Task: estimate the ML-r2SCAN result for an isolated Mg solute atom in Ir [Fm-3m, no. 225].
Answer: enthalpy of solution from the pure element -0.77 eV

Task: estimate the ML-r2SCAN result for SrYPd2 [P-62m, no. 189].
Answer: formation energy from the elements -0.72 eV per atom